Estimates from a network trained on simulations for known or invented materials (not calculations).

(001) monoclinic Au3 Co1 Cs1 Er2 Fe2 surface [Cm, no. 8] by ML-DFT (r2SCAN) => surface energy γ 0.18 J/m2
tetragonal Al2 Se1 Si1 [I-42d, no. 122] by ML-r²SCAN and r²SCAN+rVV10 => total (electronic + ionic) dielectric constant 11.6